# Surrogate-model predictions for known or invented materials

## La₃SbO₇ in Cmcm
ML-DFT (r2SCAN) results
estimated electronic band gap: 3.69 eV

## InYSe2 in R-3m
ML-rev-vdW-DF2 results
estimated electronic band gap: 0.62 eV

## Co₂IrO₆ in P4₂/mnm
ML-r²SCAN+U results
estimated electronic band gap: 0.00 eV

## AgSn₃Te₄ in P2/c
ML-r²SCAN+rVV10 results
estimated electronic band gap: 0.00 eV

## GaCo3O6 in P21/c
ML-DFT (r2SCAN) results
estimated electronic band gap: 1.21 eV

## HfW₂O₅ in Cmcm
ML-r²SCAN+U results
estimated electronic band gap: 2.34 eV

## Sc₂TiCo₂ in Immm
ML-DFT (r2SCAN) results
estimated electronic band gap: 0.00 eV

## FrAc₂SbTe₂ in P3̄m1
ML-DFT (r2SCAN) results
estimated electronic band gap: 1.15 eV

## Ti₃TaAl₂N₂ in P3m1
ML-DFT (r2SCAN) results
estimated electronic band gap: 0.00 eV

## NbW₃Mo₈ in Cmmm
ML-DFT (r2SCAN) results
estimated electronic band gap: 0.00 eV

## Ni₅S₂ in C2/c
ML-DFT (r2SCAN) results
estimated electronic band gap: 0.00 eV

## TiO2(CO2) in P21/c
ML-r²SCAN+rVV10 results
estimated electronic band gap: 2.74 eV

## PtGa₁₆Sn₈O₇As₃₂ in P2
ML-DFT (r2SCAN) results
estimated electronic band gap: 0.04 eV

## Ba2Mo3O10 in C2/m
ML-r²SCAN+U results
estimated electronic band gap: 1.02 eV

## BaNa₁₂Al₂₈Co₂₁ in C2/m
ML-DFT (r2SCAN) results
estimated electronic band gap: 0.00 eV

## Y₂MnGa₆ in Fm3̄m
ML-DFT (r2SCAN) results
estimated electronic band gap: 0.00 eV

## CaB2Pd4As4 in Pmmm
ML-DFT (r2SCAN) results
estimated electronic band gap: 0.00 eV

## Ni₁₄H₁₈O₂ in P1̄
ML-r²SCAN+rVV10 results
estimated electronic band gap: 0.00 eV

## Ni₆GaP₂ in P6̄2m
ML-DFT (r2SCAN) results
estimated electronic band gap: 0.00 eV

## Cs₅NiIr₂WO₁₀ in Cm
ML-r²SCAN+U results
estimated electronic band gap: 0.47 eV

## Ca₃RuBr₃ in P2₁/m
ML-r²SCAN+rVV10 results
estimated electronic band gap: 0.00 eV

## LiZnCl₃ in C2/m
ML-r²SCAN+rVV10 results
estimated electronic band gap: 5.14 eV

## TmYN2 in P63/mmc
ML-DFT (r2SCAN) results
remark: 4f levels left out
estimated electronic band gap: 0.82 eV

## VRuPt₂ in P4/mmm
ML-DFT (r2SCAN) results
estimated electronic band gap: 0.00 eV